Calculated results with some random noise added

Compound  Space group  System  Functional  Remark  Result
anatase TiO2  -  nearest-neighbor pair of an Y_Ti substitution and an Al atom occupying a Ti site  approximate HSE06  the host may rearrange around Al_Ti–Y_Ti(+1); a lower state of Al_Ti–Y_Ti(+1) may be missing  transition level above valence band (+1/0) 0.37 eV
monoclinic ZrO2  -  first-neighbour pair formed by substitutional Mg on the Zr site and one N atom in place of a host O atom  approximate HSE06  Mg_Zr–N_O(+5) has rearranged away from the named sites; Mg_Zr–N_O(+5) may not be converged  ε(+5/+3) − E_V 1.08 eV
rhombohedral LaAlO3  R-3c  complex of substitutional fluorine on the oxygen sublattice and nitrogen in place of one oxygen atom  approximate HSE06  the host may rearrange around F_O–N_O(+3); the host may rearrange around F_O–N_O(+2)  (+3/+2) level measured from the valence band maximum 1.47 eV
sinoite (Si2N2O)  -  Si vacancy paired with an extra, interstitial H atom  approximate HSE06  the host may rearrange around v_Si–H_i(-1)  ε(-1/-2) referenced to the valence band edge 3.29 eV
α-quartz SiO2  -  C_Si-Hf_Si complex  approximate HSE06  C_Si–Hf_Si(-2) can rearrange into a lower defect; C_Si–Hf_Si(-2) has rearranged away from the named sites; the host may rearrange around C_Si–Hf_Si(-2); C_Si–Hf_Si can rearrange into a lower defect  0/-2 level relative to the VBM 7.22 eV
bixbyite In2O3  Ia-3  Zn-on-In substitution adjacent to the Mo_In substitutional defect  approximate HSE06  at or just beyond a band edge in HSE06  thermodynamic charge transition level (+1/0) from the valence band 2.62 eV
Hf0.5Zr0.5O2 in hafnia's polar orthorhombic form, with Hf and Zr in alternate (001) planes  -  1NN complex of a single C atom replacing O with a single La atom replacing Hf  approximate HSE06  -  thermodynamic charge transition level (-1/-3) from the valence band 3.81 eV
wurtzite GaN  -  first-neighbour pair formed by C occupying one N site and Li occupying one Ga site  approximate HSE06  C_N–Li_Ga can rearrange into a lower defect  ε(+1/-2) − E_V 0.93 eV
4H-SiC  -  substitutional Mg on the Si sublattice  approximate HSE06  -  -1/-2 charge-state transition energy above the VBM 0.39 eV
bixbyite Sc2O3  -  Al substituting for Sc  approximate HSE06  -  0/-1 charge-state transition energy above the VBM 5.87 eV
β-Ga2O3  -  one Zn atom in place of a host Ga atom immediately neighbouring substitutional Li on the Ga site  approximate HSE06  the host may rearrange around Li_Ga–Zn_Ga(+1)  ε(+1/0) − E_V 1.18 eV
zinc-blende SiGe  F-43m  vacancy left by a missing Si atom immediately neighbouring one H atom in an interstitial position, an ordered alloy  approximate HSE06  -  position of the -1/-2 level above the VBM 0.81 eV
cassiterite (SnO2)  -  Sb_Sn substitution paired with a zinc atom occupying a tin site  approximate HSE06  -  +1/0 thermodynamic level (from VBM) 0.37 eV
fluorite CaF2  -  vacancy on the fluorine site beside a vacancy on the calcium site  approximate HSE06  -  0/-1 charge-state transition energy above the VBM 1.56 eV
InGaZnO4  P2/m  Zn on Ga's site next to Zn on Ga's site, an ordered alloy  approximate HSE06  -  transition level above valence band (-1/-2) 1.2 eV
wurtzite AlN  P63mc  Ga substituting for Al as a nearest neighbour of the C-on-N substitution  approximate HSE06  C_N–Ga_Al(+5) may not be converged  transition level above valence band (+5/+1) 0.48 eV
polar orthorhombic HfO2  -  single Sr atom replacing Hf in the first coordination shell of an empty O lattice site  approximate HSE06  -  thermodynamic -1/-2 level above the valence band 4.86 eV
α-Al2O3  -  substitutional Ge on the Al site as a nearest neighbour of the Hf_Al substitutional defect  approximate HSE06  some electrons of Ge_Al–Hf_Al(-4) may be the host's own; Ge_Al–Hf_Al(-4) may not be converged; the host may rearrange around Ge_Al–Hf_Al(-4)  transition level for -2/-4 relative to the VBM 8.47 eV
wurtzite ZnO  -  N on O's site next to N on O's site  approximate HSE06  -  position of the -1/-2 level above the VBM 1.8 eV
cubic Y2O3  Ia-3  Zr_Y substitution paired with Zr in place of one Y atom  approximate HSE06  -  ε(0/-1) − E_V 5.43 eV
hexagonal La2O3  -  V_O-H_i pair  approximate HSE06  -  thermodynamic -2/-3 level above the valence band 4.68 eV
zinc-blende InP  -  V_In-V_P pair  approximate HSE06  -  0/-2 thermodynamic level (from VBM) 0.71 eV
ZrSiO4  I41/amd  complex of N replacing an O atom and a vacancy on the O site  approximate HSE06  -  ε(+3/+2) above the valence band maximum 1.1 eV
rutile GeO2  -  1NN complex of the Ge vacancy with Sb substituting for Ge  approximate HSE06  the host may rearrange around Sb_Ge–v_Ge(+3); a lower state of Sb_Ge–v_Ge(+3) may be missing; the host may rearrange around Sb_Ge–v_Ge(+1)  transition level above valence band (+3/+1) 0.59 eV